Surrogate-model predictions

## beta-Ga2O3, Be_Ga-Ta_Ga pair
ML-HSE06 results
remark: shallow levels aren't counted
transition level above valence band (+2/+1): 0.35 eV

## zircon-type ZrSiO4, N_O-K_i complex
surrogate HSE06 results
energy lowering upon pairing, N_O(+4) + K_i(+1) → N_O–K_i(+5): -0.9 eV

## bulk 2H-WS2, Be on W's site next to C on S's site
ML-HSE06 results
association energy for Be_W(-1) + C_S(-1) → Be_W–C_S(-2): 0.26 eV

## zinc-blende SiGe, nearest-neighbor pair of interstitial nitrogen and a Sb_Si substitution, an ordered alloy
ML-HSE06 results
remark: shallow levels aren't counted
CBM-referenced depth of ε(+1/0): 0.95 eV

## alpha-Al2O3 (space group R-3c), nearest-neighbor pair of interstitial Fe and a Si_Al substitution
ML-predicted HSE06 results
neutral binding energy: 1.29 eV

## GaAs (space group F-43m), +2 state of O on the As site paired with a As vacancy, zinc-blende
ML-HSE06 results
hopping barrier for long-range diffusion: 2.54 eV

## 4H-SiC, F on Si's site next to interstitial N
ML-predicted HSE06 results
binding energy (positive if they attract) (Fermi level at the valence band's top): 1.71 eV

## zircon-type HfSiO4, Mn_Si-Te_O pair
ML-predicted HSE06 results
remark: shallow levels aren't counted
+5/+4 ionization level above the VBM: 0.19 eV

## monoclinic HfO2, Ta on the Hf sublattice with an extra Cu atom between lattice sites as its nearest neighbour
ML-HSE06 results
fixed-charge binding energy for Ta_Hf(+1) + Cu_i(+2) → Ta_Hf–Cu_i(+3): -0.36 eV

## wurtzite GaN, C_N-Mn_i complex
estimated HSE06 results
binding energy at E_F = the conduction band's bottom: 0.32 eV

## bixbyite In2O3, Ca on In's site next to interstitial In
ML-estimated HSE06 results
binding energy (positive if they attract) (Ca_In(-1) + In_i(+3) → Ca_In–In_i(+2)): 2.25 eV

## rock-salt MgO, La atom occupying a Mg site next to substitutional Lu on the Mg sublattice
estimated HSE06 results
complex binding energy, La_Mg(+1) + Lu_Mg(0) → La_Mg–Lu_Mg(+1): 0.18 eV